Output of a DFT surrogate for possibly hypothetical materials

## BeC2CaO6 in C2/c, (11-1) face
ML-r2SCAN+U results
valence band maximum below the vacuum level: 7.09 eV

## B6BeO13Zn3 in R3m, (11-20) face
ML-r2SCAN meta-GGA results
valence band maximum below the vacuum level: 6.92 eV

## O6Po2Ti in C2/c, (112) face
ML-r2SCAN meta-GGA results
valence band maximum below the vacuum level: 6.55 eV

## Al2BeS4 in Fd-3m, (111) face
ML-r2SCAN+rVV10 results
valence band maximum below the vacuum level: 5.90 eV

## Na5Se4Te6Tm5 in P3, (0001) face
ML-r2SCAN+rVV10 results
remark: 4f levels left out
valence band maximum below the vacuum level: 2.68 eV

## TlGeAsTe3 in P21/m, (102) surface
ML-r2SCAN+rVV10 results
valence band maximum below the vacuum level: 4.61 eV

## Ca3NbO5 in P1, (101) surface
ML-r2SCAN+rVV10 results
valence band maximum below the vacuum level: 2.63 eV

## O4Rb3Sb in P2/c, (010) face
ML-r2SCAN+rVV10 results
valence band maximum below the vacuum level: 3.14 eV

## Mn2Se3Zn in C2/m, (001) face
ML-r2SCAN+rVV10 results
valence band maximum below the vacuum level: 5.46 eV

## LiN3Th2 in Cmcm, (001) face
ML-r2SCAN meta-GGA results
valence band maximum below the vacuum level: 3.75 eV

## Br2Ca in P21/c, (100) face
ML-r2SCAN meta-GGA results
valence band maximum below the vacuum level: 7.47 eV

## cubic spinel AgIn5S8 in F-43m, (111) face
ML-r2SCAN+rVV10 results
valence band maximum below the vacuum level: 5.77 eV